Machine-learning estimates, not calculations

Crystal; Symmetry; Case; Functional; Result
β-Si3N4; P63/m; first-neighbour pair formed by P occupying one Si site and one Y atom in place of a host Si atom; surrogate HSE06; fixed-charge binding energy for P_Si(-3) + Y_Si(-1) → P_Si–Y_Si(-4) -0.85 eV
ZB GaAs; -; complex of F on the As site and an O_As substitution; ML-predicted HSE06; pair binding energy for a Fermi level at the conduction band's bottom 0.8 eV
monoclinic Ga2O3; -; S_O substitutional defect adjacent to interstitial Ni; estimated HSE06; binding energy (positive if they attract) (S_O(+2) + Ni_i(+2) → S_O–Ni_i(+4)) -0.86 eV
zinc-blende ZnTe; -; Fe on Zn's site next to Na on Zn's site; ML-HSE06; E_B (neutral) 0.5 eV
diamond cubic Si; Fd-3m; N_i-Ni_i pair; ML-predicted HSE06; pair binding energy for a Fermi level at mid-gap 0.76 eV
C; Fd-3m; La on C's site next to interstitial Li; ML-predicted HSE06; binding energy (positive if they attract) (La_C(+1) + Li_i(+1) → La_C–Li_i(+2)) 1.5 eV
alpha-Al2O3; R-3c; C_O-Li_Al complex; ML-estimated HSE06; complex binding energy for total charge +4 5.61 eV
orthorhombic Si2N2O; -; first-neighbour pair formed by the Ca_Si substitutional defect and As at a site normally held by N; ML-HSE06; pair binding energy for a Fermi level at the conduction band's bottom -0.27 eV